compound & space group & theory & 700–1350 nm absorption cross section per volume of a sphere in water in the small-particle limit [μm²/μm³] \\
\hline
LaNiAlGaSn & P4/nmm & ML-r²SCAN & 6.1 \\